Surrogate-model predictions

BeO [P6_3mc, hexagonal], diffusion of interstitial vanadium, wurtzite, neutral charge state; estimated r2SCAN; migration barrier: 1.54 eV
rock-salt MgO, Cl_O with a neighbouring V_O in charge state +3; ML-r2SCAN; hopping barrier for long-range diffusion: 2.33 eV
GaSb [F-43m], Li migration by the vacancy mechanism, zinc-blende, on Ga's site, paired with a vacancy of Ga, charge -3; surrogate r2SCAN; diffusion barrier: 1.75 eV
CdTe [F-43m], In(i), q = +1, zinc-blende; ML-predicted r2SCAN; long-range migration barrier: 0.85 eV
ZnTe, mobile interstitial P carrying total charge -1, zinc-blende; estimated r2SCAN; migration enthalpy: 0.62 eV
HfSiO4, S(i) in charge state 0, zircon-type; estimated r2SCAN; long-range migration barrier: 0.59 eV